Approximate values from a learned model for possibly hypothetical materials.

amorphous Mo83Ti17 oxynitride with 35% N
functional: ML-r2SCAN+rVV10
remark: a learned potential made the glass
density: 5.39 g/cm³

orthorhombic gallium aluminum nitride GaAlN₂ (Pmc2₁), Cu substitutional on Al
functional: ML-r2SCAN with HSE06 band edges
remark: further charges may be stable
transition level above valence band (+1/0): 0.82 eV

VRuSb (F-43m)
functional: ML-r2SCAN+rVV10
mean electron mass: 0.44 electron masses

hexagonal tantalum molybdenum sulfide Ta₃MoS₆(0001) surface (P6₃22)
functional: ML-r2SCAN+D4
work function: 3.91 eV

rhombohedral SrGe₃S₄ (R3̄)
functional: ML-r²SCAN
electronic permittivity by r2SCAN: 8.1

orthorhombic gadolinium nickel oxide Gd₂Ni₂O₅ (Ibam)
functional: ML-HSE
estimated band gap: 3.03 eV

crystalline Hf₃ZrC₄ gate electrode on a-HfSiO₄
functional: ML-r²SCAN
remark: a learned potential made the glass; this method failed a lab check
effective work function: 4.79 eV

tetragonal strontium molybdenum oxide SrMoO₄ (I4₁/a), Cl substitutional on O
functional: ML-HSE
remark: further charges may be stable
transition level above valence band (+1/0): 3.42 eV

SrGe₀.₅Sn₀.₅O₃/BaTiO₃ heterostructure on Sr₀.₅Pb₀.₅SnO₃(001)
functional: an ML model of a dielectric-dependent hybrid + spin-orbit coupling
remark: this method failed a lab check
hole barrier from the first layer into the second: -0.52 eV

Tc dissolved in Al at 400 K
functional: ML-r²SCAN
free energy of segregation to grain boundaries: -0.29 eV

monoclinic C₁₂H₁₅NO₅ (P2₁), S substitutional on N
functional: ML-r2SCAN+rVV10 with HSE06 band edges
remark: further charges may be stable
transition level above valence band (+1/0): 1.53 eV

AlGeTe (P63mc)
functional: ML-r²SCAN
shear modulus: 16.8 GPa

TaMo gate electrode on a-HfSiO₄
functional: ML-r²SCAN
remark: a learned potential made the glass
unrelaxed work of separation: 1.98 J/m²

6H-SiC (0001)/ScIr interface
functional: ML-r2SCAN with HSE06 band edges
remark: this method failed a lab check
electron barrier: 1.13 eV

Ga₂AsSb (110)/Pd₂Ge interface
functional: ML-r²SCAN
interface energy: 0.53 J/m²

monolayer SnS on IrO2(110)
functional: ML-r2SCAN+rVV10
unrelaxed work of separation: 2.58 J/m²